ML-r2SCAN+rVV10 with HSE06 band edges gives La(001) deposited on BaWO4(001) an electron injection barrier of 1.00 eV.
ML-r²SCAN predicts that Ti2AgC [P4/nmm] has an estimated VBM–CBM gap of 0.00 eV.